Predictions of a model fitted to DFT for known or invented materials (not calculations):

formula & space group & system & theory & remark & result \\
\hline
PdTe on AlN(000-1) & - & - & ML-r2SCAN with HSE06 band edges & this method failed a lab check & E$_c$ − E$_F$ at the interface 3.60 eV \\
junction between AlAs$_{0.1875}$Sb$_{0.8125}$ and AlAs$_{0.25}$Sb$_{0.75}$ on In$_{0.625}$Al$_{0.375}$As(001) & - & - & ML-HSE06+SOC & this method failed a lab check & CBO (AlAs$_{0.25}$Sb$_{0.75}$ relative to AlAs$_{0.1875}$Sb$_{0.8125}$) 0.00 eV \\
ζ-Fe2N-structured W$_2$C (111)/Ni (111) interface & - & - & ML-r2SCAN+rVV10 & this method failed a lab check & interfacial work of separation 3.96 J/m² \\
amorphous WAlO$_x$N$_y$ (W:Al = 93:7, O:N = 31:69) & - & - & ML-r2SCAN & a learned potential made the glass & static dielectric constant 18.8 \\
Mg2HgNi2Se5 & I-4m2 & (001) surface, from the bulk band edges & ML-HSE06 & - & VBM depth below vacuum 6.12 eV \\
In$_4$S$_8$Sn & No. 160 & - & ML-r2SCAN & - & isotopically pure average lattice thermal conductivity at 300 K (r2SCAN, BTE) 2.93 W m-1 K-1 \\
FeIr$_4$Ti$_5$ & No. 123 & - & ML-r2SCAN & without LO-TO splitting & highest optical phonon frequency at Γ 307 cm⁻¹ \\
amorphous B$_{0.51}$Ti$_{0.32}$Hf$_{0.17}$O$_{1.745}$ & - & - & ML-r2SCAN & a learned potential made the glass & static dielectric constant 11.6 \\
Co2Ni7PbAu2 & I4/mmm & - & ML-r2SCAN & - & shear modulus G 56 GPa \\
junction between β-Al$_{1.5}$Ga$_{0.5}$O$_3$ and β-Al$_{0.75}$In$_{0.5}$Ga$_{0.75}$O$_3$ on β-In$_{0.25}$Ga$_{1.75}$O$_3$(001) & - & - & an ML model of a dielectric-dependent hybrid+SOC & this method failed a lab check & VBO (β-Al$_{1.5}$Ga$_{0.5}$O$_3$ relative to β-Al$_{0.75}$In$_{0.5}$Ga$_{0.75}$O$_3$) -0.32 eV \\
amorphous Te58Nb34Ge5Bi3 oxide & - & - & ML-r2SCAN & a learned potential made the glass & static dielectric constant 24.4 \\
Ge$_3$RbRh$_4$ & No. 123 & - & ML-HSE06 & - & predicted band gap E$_g$ 0.00 eV \\